Task: estimate the ML-r²SCAN result for neutral V_{Te} in monoclinic Ta4TePd (C2/m) (under tellurium-rich conditions).
Answer: defect formation energy 2.59 eV

Q: What does ML-r²SCAN give for neutral V_{S} in trigonal Y3Zr3Cu7S7 (P-3m1) (under sulfur-rich conditions)?
A: The defect formation energy is 3.83 eV.

Task: estimate the ML-r²SCAN result for neutral V_{Sc} in tetragonal Sc2MgFe (I4/mmm) (under scandium-rich conditions).
Answer: defect formation energy 1.80 eV

Q: What does ML-r²SCAN give for neutral V_{Mg} in cubic MgNiBi (F-43m) (under magnesium-rich conditions)?
A: The defect formation energy is 1.62 eV.

Task: estimate the ML-r²SCAN result for a neutral Mg vacancy in MgWO4·H2O (P21/c) (Mg-rich).
Answer: defect formation energy 10.35 eV

Q: What does ML-r²SCAN give for a neutral O vacancy in AgTaO3 (C2/m) (O-rich)?
A: The defect formation energy is 4.01 eV.

Task: estimate the ML-HSE06 result for a neutral O vacancy in SrV2O6 (P4/nnc) (O-rich).
Answer: defect formation energy 2.69 eV

Q: What does ML-r²SCAN give for neutral V_{Ba} in cubic BaRhSi (P213) (under barium-rich conditions)?
A: The defect formation energy is 3.00 eV.

Task: estimate the ML-r2SCAN+U result for neutral V_{Hg} in trigonal SrHgCdF6 (P-31c) (under mercury-rich conditions).
Answer: defect formation energy 5.97 eV

Q: What does ML-r²SCAN give for neutral Vac_{O} in rhombohedral Hf3VO6 (R3) (under oxygen-rich conditions)?
A: The defect formation energy is 6.37 eV.

Q: What does ML-r²SCAN give for neutral V_{O} in triclinic BaMo2O6 (P-1) (under oxygen-rich conditions)?
A: The defect formation energy is 4.20 eV.

Task: estimate the ML-r2SCAN+rVV10 result for a neutral In vacancy in InAlSb2 (I-42d) (In-rich).
Answer: defect formation energy 2.98 eV

Q: What does ML-r²SCAN give for a neutral Sc vacancy in Y3Sc2 (C2/c) (Sc-rich)?
A: The defect formation energy is 1.54 eV.

Task: estimate the ML-r²SCAN result for neutral V_{Nb} in hexagonal NbN (P-6m2) (under niobium-rich conditions).
Answer: defect formation energy 4.35 eV

Q: What does ML-r2SCAN+rVV10 give for neutral V_{Cu} in monoclinic Cu2PdNi6 (P21/c) (under copper-rich conditions)?
A: The defect formation energy is 1.45 eV.

Task: estimate the ML-r²SCAN result for neutral V_{Rh} in tetragonal Mn2Be12Sb2Rh4W (P4/mmm) (under rhodium-rich conditions).
Answer: defect formation energy 2.71 eV

Q: What does ML-r²SCAN give for neutral V_{N} in tetragonal SrCoN (P42/mmc) (under nitrogen-rich conditions)?
A: The defect formation energy is 3.79 eV.

Q: What does ML-r²SCAN give for neutral Vac_{Ge} in trigonal SrGeV2O8 (P-3m1) (under germanium-rich conditions)?
A: The defect formation energy is 10.47 eV.

Task: estimate the ML-r²SCAN result for a neutral Si vacancy in La3RuSi3 (C2/m) (Si-rich).
Answer: defect formation energy 2.29 eV

Q: What does ML-r²SCAN give for a neutral Mg vacancy in AgMgPO4 (Pnma) (Mg-rich)?
A: The defect formation energy is 8.09 eV.

Q: What does ML-r²SCAN give for a neutral Na vacancy in NaYb(SeO4)2 (P-1) (Na-rich)?
A: The defect formation energy is 5.44 eV.

Task: estimate the ML-r2SCAN+rVV10 result for neutral V_{Te} in orthorhombic RbLu2CuTeSe3 (Cmcm) (under tellurium-rich conditions).
Answer: defect formation energy 3.58 eV

Q: What does ML-r²SCAN give for neutral V_{O} in orthorhombic Be2HfO4 (Pbca) (under oxygen-rich conditions)?
A: The defect formation energy is 7.09 eV.

Q: What does ML-r²SCAN give for neutral V_{Zn} in tetragonal ZnSiP2 (I-42d) (under zinc-rich conditions)?
A: The defect formation energy is 3.55 eV.